MgGa2Te4 (magnesium gallium telluride) in Amm2, (001) surface by ML-r²SCAN+rVV10 => IP 5.16 eV
Sc2OsC2 (scandium osmium carbide) in Pnma, carbon diffusion via vacancies, path: the easiest by ML-r²SCAN on a learned potential's paths => migration energy ΔE_m 2.89 eV
TiFe2S2O12 in P4/m by ML-r²SCAN+U (remark: without LO-TO splitting) => highest-frequency Γ mode without LO–TO splitting 1168 cm⁻¹
Hf2Ga3 on N-terminated diamond(111) by ML-r²SCAN with HSE06 band edges (remark: this method failed a lab check) => Schottky barrier height for electrons 0.95 eV
LaAl2Sb3 (lanthanum aluminum antimonide) in Cc, native aluminum interstitial by ML-r²SCAN with HSE06 band edges (remark: further charges may be stable) => (1+/0) level relative to the valence band maximum 0.88 eV
K2LaSbSe4 in P1 by ML-r²SCAN+rVV10 => estimated energy band gap 1.69 eV
Fe0.55Zr0.24B0.21 glass by ML-r²SCAN (remark: a learned potential made the glass) => ρ 6.99 g/cm^3
ScHfV2O6 (scandium hafnium vanadium oxide) in P1, (010) surface, from the bulk band edges by ML-r²SCAN => IP 3.70 eV
CoNiGe4 in R-3m, (10-11) surface by ML-r²SCAN => work function Φ 4.71 eV
CsKNa2S2 (cesium potassium sodium sulfide) in P4mm, at 300 K by ML-r²SCAN+rVV10 => k_L (no isotope scattering) 1.54 W m⁻¹ K⁻¹
SrSn0.5Ti0.5O3/SrHf0.5Ge0.5O3 heterostructure (substrate: LaScO3(001)) by an ML model of a dielectric-dependent hybrid + spin-orbit coupling (remark: this method failed a lab check) => ΔE_v (first layer relative to the second layer) 0.16 eV
Sc2SeS2 in Immm, oxygen incorporated on the sulfur sublattice by ML-HSE (remark: further charges may be stable) => (1+/0) level relative to the valence band maximum 0.01 eV
RbTl2WF6 (rubidium thallium tungsten fluoride) in C2/m by ML-r²SCAN+U => electron band mass 0.56 m_0
ZrSi2(001) [Cmcm]/GeO2(100) [P4_2/mnm] by ML-r²SCAN+rVV10 with HSE06 band edges (remark: this method failed a lab check) => Schottky barrier height for electrons -0.11 eV
Fm-3m HoTe(100) on F-43m ZnS(100), fit 2 by ML-r²SCAN+rVV10 (remark: this method failed a lab check) => separation work 0.94 J/m^2
YPaZr2O8 (yttrium protactinium zirconium oxide) in P1 by ML-r²SCAN => formation enthalpy -3.85 eV per atom
Ga3Ni4Ge4 (gallium nickel germanide) in Immm, (150) surface by ML-r²SCAN => surface energy 0.98 J/m^2
Zn3Te2Se in I-4m2 by ML-HSE => estimated energy band gap 2.13 eV
RhY7Br12 (rhodium yttrium bromide) in R-3, (11-20) surface by ML-r²SCAN => IP 3.82 eV
amorphous As64Ta36 oxynitride with 37% N by ML-r²SCAN (remark: a learned potential made the glass) => per-atom formation energy -1.66 eV per atom
MgTa2O6 in Pbcn, (010) surface by ML-r²SCAN+rVV10 => IP 7.78 eV
SrAgO2 (strontium silver oxide) in C2/m by ML-HSE => formation enthalpy -1.41 eV per atom
amorphous Hf0.64Zr0.21Sr0.15O1.85 by ML-r²SCAN+rVV10 (remark: a learned potential made the glass) => energy of formation ΔE_f -3.69 eV per atom
Pd, Mg as a dilute alloying solute by ML-r²SCAN => impurity solution energy relative to its pure element -2.21 eV
amorphous Al0.66Ba0.21Mg0.13O1.33 by ML-r²SCAN with HSE06's shift (remark: a learned potential made the glass; this method failed a lab check) => estimated Tauc band gap 5.37 eV
Sr3Zr3NbIn intermetallic in Pm-3 by ML-r²SCAN => estimated energy band gap 0.00 eV
amorphous Mg0.44Si0.37Sc0.19O1.47 by an ML model of a learned potential => ρ 2.93 g/cm^3
AlGaAs (Al content 62.5%)/AlAsSb (Sb content 6.25%) heterostructure (substrate: AlAs0.875P0.125(110)) by ML-HSE06 + spin-orbit coupling (remark: this method failed a lab check) => ΔE_v (first layer relative to the second layer) 0.05 eV
SrYAgTe2S in Cmcm by ML-HSE => estimated energy band gap 1.51 eV
MgRuIr2Ga4 intermetallic in R-3m by ML-r²SCAN => K_0 174 GPa
HgBeS2 (mercury beryllium sulfide) in I-42d, (114) surface by ML-r²SCAN => surface energy 0.47 J/m^2
Sc2SeO6 in P321, (0001) surface by ML-r²SCAN => IP 7.48 eV